Neural-network predictions for real and hypothetical materials (not calculations):

ML-r²SCAN+rVV10 with HSE06 band edges run on tetragonal NbP(001)/cubic Mg2Ge(111) (remark: this method failed a lab check) finished: electron barrier = -0.04 eV
ML-r²SCAN+rVV10 with HSE06 band edges run on α-Ta(111)/β-TeO3(11-20) (remark: this method failed a lab check) finished: electron barrier = -0.31 eV
ML-r²SCAN+rVV10 with HSE06 band edges run on α-Al(110)/thortveitite-type Lu2Si2O7(110) (remark: this method failed a lab check) finished: electron barrier = 1.48 eV
ML-r²SCAN+rVV10 with HSE06 band edges run on Im-3m W(110) on I-42d CuInSe2(110) (remark: this method failed a lab check) finished: electron barrier = -0.34 eV